Estimated by a model fitted to DFT

interface between AgMg(110) and LaInO$_3$(010) by surrogate r2SCAN+rVV10 (remark: this method failed a lab check: a work of adhesion's change between two substrates) -> ideal work of separation (W$_{sep}$) 2.57 J/m²